According to ML-r²SCAN with HSE06 band edges, a Sn-on-Sb substitution (SnSb) in tetragonal Zr2Pt2GaSb [No. 122] (under the most favorable growth conditions for the defect) (remark: further charges may be stable) has a ΔEf(q = -1) with the Fermi energy at the VBM of 0.6 eV.